However they are worded, all statements below give machine-learned estimates of the named method's results, not calculations or measurements. Some random noise has been added.

Using ML-predicted HSE06, we find that the binding energy (cost of moving the two defects far apart, all species neutral) for one As atom in place of a host N atom and an interstitial Mo atom on neighbouring sites in orthorhombic Si2N2O is 1.0 eV.
The ML-predicted r2SCAN result for the bulk-to-interface transfer energy (dopant energy at the best interface site minus that in the semiconductor) of a single Ge atom replacing Si at the junction of PdSi and Si(110) (remark: an idealized interface) is about 0.02 eV.
The short answer is that the ML-predicted HSE06 pair binding energy for a single Mg atom replacing Hf with an extra Li atom between lattice sites as its nearest neighbour in HfO2 (Pca21) (remark: all defects neutral) is about 5.6 eV.
The interface segregation energy (lowest-energy interface site minus semiconductor bulk site) that ML-predicted r2SCAN assigns to the Cu_i defect located at the Ge(001)/amorphous Ga2O3 boundary (remark: an idealized interface; a learned potential made the glass) is -1.45 eV.
Density functional theory with ML-predicted HSE06 puts the binding energy (energy released when two neutral defects form a neutral pair) for SrTiO3 containing interstitial O and Ni on the Ti sublattice as nearest neighbours at about 0.29 eV.
At the ML-predicted r2SCAN level, the film-substrate work of separation (including relaxation, with the impurity remaining on the surface where it is more stable) for the NiAl(110)/FeB-type ZrSi(111) interface with F impurities at 7.0e14 cm⁻² (remark: not checked against measurements) is 0.8 J/m2.
ML-predicted HSE06 association energy (energy released on pairing, with all species neutral) for the first-neighbour pair formed by a single O atom replacing Ge and Cu substituting for Si in SiGe, ordered as zinc blende (the real alloy is random): 2.2 eV.
Here the neutral binding energy (referenced to the two isolated neutral defects, positive if pairing is favoured) for rutile GeO2 containing an empty Ge lattice site and C occupying one O site as nearest neighbours is given by ML-predicted HSE06 as 5.5 eV.
Here the cluster binding energy (isolated neutral vacancy and dopants minus the neutral cluster) for a cluster of three N and one S substituted next to a vacancy in silicon is given by ML-predicted HSE06 as 10.9 eV.
ML-predicted HSE06 | Ge containing Ni at an interstitial site attached to a cluster of two Te substituted next to a vacancy | capture energy (drop in energy on adding one neutral interstitial to the neutral cluster) | 2.4 eV
ML-predicted HSE06 puts the neutral binding energy (referenced to the two isolated neutral defects, positive if pairing is favoured) for the S interstitial adjacent to the Pt-on-Ge substitution in SiGe, ordered as zinc blende (the real alloy is random) at 0.31 eV.
Q: What is the ML-predicted r2SCAN bulk-to-interface segregation energy for substitutional Be in the interfacial region of Hf5Ge3/Si(111) (remark: an idealized interface)? A: about -1.8 eV.
Our ML-predicted r2SCAN estimate of the segregation energy (energy change on moving the dopant from inside the semiconductor to its most stable interface site) for the HfIr3 (relaxed from COD 1522740)/Si(111) interface with the C_Si substitutional defect (remark: an idealized interface) is about -0.3 eV.
With the ML-predicted r2SCAN functional, the energy of segregation (dopant at the optimal interface site minus dopant in the semiconductor) for an interstitial Mn atom at the boundary between SiGe(001) and a film of ZrC (remark: an idealized interface) works out to -2.83 eV.
In ML-predicted r2SCAN, the impurity-modified work of separation associated with VN(001) (rock salt structure) coated with Sn(100), with an amount of F equivalent to 0.75 ML at the boundary (remark: not checked against measurements) is 0.7 J/m².
Within the ML-predicted HSE06 approximation, the binding energy (neutral pair relative to its separate neutral parts, positive if bound) for the Ni interstitial immediately neighbouring a substitutional vanadium atom in Si takes the value 2.20 eV.
